Surrogate-model predictions

Ti$_{5}$Te$_{4}$(100)/AgAlSe$_{2}$(101) was studied in ML-estimated r²SCAN+rVV10 (remark: this method failed a lab check: work of separation), where its W$_{sep}$ equals 0.32 J/m2.

Within ML-estimated r²SCAN+rVV10, Rh$_{2}$P(111)/V$_{3}$Ge(111) is found to have a W$_{sep}$ of 4.19 J/m2.

Within ML-estimated r²SCAN+rVV10, P42/mnm RuO2(100) on R-3m Y2C(0001) is found to have a W$_{sep}$ of 4.47 J/m2.

Ibam Ba2ZnAs2(010) on R-3m SrZrN2(10-14) was studied in ML-estimated r²SCAN+rVV10, where its W$_{sep}$ equals 0.81 J/m2.

Pm-3m TbZn(110) on P6/mmm TiB2(10-11) was studied in ML-estimated r²SCAN+rVV10, where its W$_{sep}$ equals 2.93 J/m2.

NiSi$_{2}$(111)/WP$_{2}$(021) was studied in ML-estimated r²SCAN+rVV10, where its W$_{sep}$ equals 1.53 J/m2.

Within ML-estimated r²SCAN+rVV10, P42/mnm MgTa2O6(100) on Pa-3 RuTe2(100) is found to have a W$_{sep}$ of 0.58 J/m2.

Within ML-estimated r²SCAN+rVV10, Pb$_{2}$ZrTiO$_{6}$(100) [perovskite (110)]/BeTe(100) is found to have a W$_{sep}$ of 2.03 J/m2.

Within ML-estimated r²SCAN+rVV10, Tl(0001) on GeO2(110) (rutile structure) (remark: this method failed a lab check: a work of adhesion's change between two substrates) is found to have a W$_{sep}$ of 0.74 J/m2.

Within ML-estimated r²SCAN+rVV10, Hf$_{5}$Ge$_{3}$(10$\bar{1}$1)/YPt$_{3}$(110) is found to have a W$_{sep}$ of 4.76 J/m2.

Pbcn V2C(111) on P-3m1 HfS2(0001) was studied in ML-estimated r²SCAN+rVV10 (remark: this method failed a lab check: work of separation), where its W$_{sep}$ equals 1.97 J/m2.

the HfN(110)–Zn(0001) interface was studied in ML-estimated r²SCAN+rVV10 (remark: this method has passed no lab check, and failed one on pairs that react), where its W$_{sep}$ equals 2.35 J/m2.

TaN(10$\bar{1}$0) [P$\bar{6}$m2]/Sr$_{2}$NBr(0001) was studied in ML-estimated r²SCAN+rVV10 (remark: this method failed a lab check: work of separation), where its W$_{sep}$ equals 0.22 J/m2.

Within ML-estimated r²SCAN+rVV10, Li$_{3}$P(0001)/SrF$_{2}$(111) is found to have a W$_{sep}$ of 0.97 J/m2.

ZrSi$_{2}$(010)/MoC(10$\bar{1}$1) was studied in ML-estimated r²SCAN+rVV10, where its W$_{sep}$ equals 4.57 J/m2.

Within ML-estimated r²SCAN+rVV10, P21/m ZrTe3(10-1) on I4/mmm Hf3Te2(001) is found to have a W$_{sep}$ of 0.33 J/m2.

Within ML-estimated r²SCAN+rVV10, Pnma Pd3B(001) on P21/c MoO2(100) is found to have a W$_{sep}$ of 1.49 J/m2.

Ta(100)/Ag$_{2}$SiS$_{3}$(001) was studied in ML-estimated r²SCAN+rVV10 (remark: this method failed a lab check: work of separation), where its W$_{sep}$ equals 2.9 J/m2.

BiI$_{3}$(0001)/Sr$_{2}$NBr(0001) was studied in ML-estimated r²SCAN+rVV10, where its W$_{sep}$ equals 0.17 J/m2.

CoSn(0001)/YZn(111) was studied in ML-estimated r²SCAN+rVV10, where its W$_{sep}$ equals 3.48 J/m2.

Au(111)/Ta$_{3}$N$_{5}$(001) was studied in ML-estimated r²SCAN+rVV10 (remark: this method failed a lab check: work of separation), where its W$_{sep}$ equals 1.31 J/m2.

cubic C(100)/CaO(100) was studied in ML-estimated r²SCAN+rVV10, where its W$_{sep}$ equals 0.77 J/m2.

Fddd TiSi2(010) on P4/nmm LaCuOSe(101) was studied in ML-estimated r²SCAN+rVV10 (remark: this method failed a lab check: work of separation), where its W$_{sep}$ equals 1.49 J/m2.

Within ML-estimated r²SCAN+rVV10, YZn(100)/K$_{2}$S(110) (remark: this method failed a lab check: work of separation) is found to have a W$_{sep}$ of 0.86 J/m2.